ML-r²SCAN+rVV10 predicts that amorphous Te-Ge-Sn (29 at.% Ge and 16 at.% Sn, balance Te) (remark: a learned potential made the glass) has a density of 5.72 g/cm³.
ML-r²SCAN+rVV10 predicts that amorphous Se-In-Si (23 at.% In and 18 at.% Si, balance Se) (remark: a learned potential made the glass) has a Young's modulus of 23.9 GPa.